# Surrogate-model predictions for possibly hypothetical materials (not calculations)

When Cl vacancy diffusion in Hg$_{5}$TlCl$_{11}$ (C2/m, No. 12) (ion charge: -1, path: the easiest) is calculated with ML-HSE06 on a learned potential's paths, the E$_{mig}$ is 0.7 eV.

We ran ML-r2SCAN on a ScTe(0001) slab (P-6m2, No. 187) and found that its work function Φ is 4.4 eV.

We ran ML-r2SCAN on Th2Sc3Si7 (C222) and found that its Drude plasma frequency is 2.9 eV.

When the AlN/In$_{0.3125}$Al$_{0.375}$Ga$_{0.3125}$N interface, coherently strained to (0001)-oriented ZnO is calculated with ML-HSE06 + spin-orbit coupling (remark: this method failed a lab check), the conduction band offset (second layer relative to the first layer) is -1.6 eV.

We ran ML-r2SCAN+rVV10 on CsGaS2 (C2/c) and found that its electron effective mass is 0.5 m_e.

We ran ML-r2SCAN+rVV10 on TiAl(101) deposited on PtSi(210) (MnP structure) (remark: this method failed a lab check) and found that its interface separation energy is 3.1 J/m^2.

We ran ML-HSE06 on Fe$_{3}$NiAs$_{21}$Pd$_{7}$Rh$_{7}$ (I4/mmm, No. 139) and found that its predicted E$_{g}$ is 0.0 eV.

When a-Al$_{22.3}$Si$_{19}$O$_{32.8}$N$_{25.8}$ is calculated with ML-r2SCAN with HSE06's shift (remark: a learned potential made the glass; this method failed a lab check), the predicted optical band gap (Tauc) is 5.0 eV.